Output of a DFT surrogate for possibly hypothetical materials (not simulated directly)

Crystal  Space group  Functional  Result
Ta2O2(CuO4)  P21212  ML-r2SCAN+rVV10  formation energy with spin-orbit coupling -2.62 eV/atom
Ca2Al3Ge  P-6m2  ML-r2SCAN+rVV10  Young's modulus 86 GPa
Fe₅Ge₄  Pnma  ML-DFT-r2SCAN  size of the spin polarisation at Fermi level 23.8 %
Co₂ZnSi  Pbam  ML-DFT-r2SCAN  bulk over shear modulus 1.98
BaVSi  P4/nmm  ML-DFT-r2SCAN  wavelength (dip in reflectance) 531 nm
ordered Mg₀.₅Zn₀.₅O  P3m1  ML-r2SCAN+rVV10 shifted to the HSE06 gap  refractive index at 589 nm (along c) 1.85
SrBiSbO₆  P312  ML-r2SCAN+rVV10 shifted to the HSE06 gap  efficiency of an ideal solar cell 0.5 μm thick by direct absorption 0.7 %
Rb₂AlCrSb₄S₁₀  P1̄  ML-DFT-r2SCAN  Young's modulus 28.4 GPa